Crystal	Space group	System	Method	Work function Φ [eV]
orthorhombic ScAl	Pbcm, no. 57	(100) slab	ML-r²SCAN	3.48